Estimates, from a fitted model

# ML-estimated band-gap energy [eV]; ML-estimated bulk modulus K [GPa]; ML-estimated formation enthalpy per atom [eV/atom]; ML-estimated thermal conductivity [W/m·K]
RbTbZn0.2Hg0.8Te3: 1.60, 23.5, -1.12, 0.55
Na<sub>3</sub>MoBrO<sub>4</sub>: 4.46, 32.8, -2.09, 1.65
TiSeO: 0.51, 51, -2.18, 4.20
InClO<sub>0.9</sub>Se<sub>0.1</sub>: 3.36, 38.2, -1.63, 3.24
Rb<sub>3</sub>P<sub>5</sub>O<sub>14</sub>: 7.20, 30.0, -2.49, 1.60
Al<sub>5</sub>P<sub>3</sub>Se<sub>2</sub>Te: 2.10, 53, -0.85, 3.81
orthorhombic Ca<sub>2</sub>Se<sub>3</sub>Zn (Pnma): 2.88, 49.1, -1.74, 1.52
ordered Rb<sub>0.5</sub>Na<sub>2.5</sub>AsSe<sub>4</sub>: 2.04, 20.4, -0.84, 0.72
Mn2CoCu2(SO)2: 1.59, 91, -1.02, 1.99
Cs<sub>2</sub>Ti<sub>0.9</sub>Sn<sub>0.1</sub>Cu<sub>2</sub>O<sub>4</sub>: 2.61, 38.9, -1.88, 1.02
Rb<sub>0.5</sub>Cs<sub>0.5</sub>F: 9.82, 27.0, -2.88, 0.89
CsAsH2O3: 5.10, 17.4, -1.42, 0.96
KAg<sub>7</sub>Se<sub>4</sub>: 0.62, 47.5, -0.30, 0.251
HfS<sub>1.87</sub>Se<sub>0.13</sub>: 1.75, 39.8, -1.75, 4.80
Rb<sub>2</sub>Ag<sub>3</sub>Sb<sub>3</sub>Te<sub>7</sub>: 0.82, 21.8, -0.34, 0.405
K<sub>2</sub>ZnSiS<sub>4</sub>: 3.97, 24.8, -1.27, 1.19
RbGd(TeO<sub>3</sub>)<sub>2</sub>: 3.62, 39.9, -2.02, 1.15
KCa<sub>2</sub>Nb<sub>3</sub>Se<sub>10</sub>: 1.14, 34.4, -1.20, 0.76
tetragonal Li<sub>2</sub>EuGeO<sub>4</sub> (I-42m): 2.79, 86, -2.55, 3.59
CdIr<sub>0.2</sub>Pt<sub>0.8</sub>O<sub>3</sub>: 1.07, 190, -0.98, 4.57
ClBi3O8: 3.28, 55, -0.74, 1.06
CaTl0.98H1.02O5: 3.01, 72, -1.28, 1.95
Ag<sub>2</sub>SrSnS<sub>4</sub>: 1.59, 40.4, -0.86, 0.63
tetragonal BaCuSBr (P4/nmm): 2.98, 42.3, -1.63, 0.77
CsHf0.1W1.9O6: 3.12, 86, -2.32, 1.97
BiCuO9W2: 2.04, 93, -1.78, 1.95
Y3AsP4Se13: 1.82, 31.2, -0.89, 1.70
CsAgZrO<sub>3</sub>: 3.39, 64, -2.35, 1.21
KZnBiTe<sub>3</sub>: 0.80, 19.0, -0.56, 0.53
Zn3Ga6PdO13: 3.06, 186, -2.03, 5.7
InAs0.04Sb0.96: 0.17, 47.1, -0.16, 8.0
Hf<sub>0.9</sub>Al<sub>0.1</sub>N<sub>1.15</sub>: 2.16, 243, -1.84, 12.3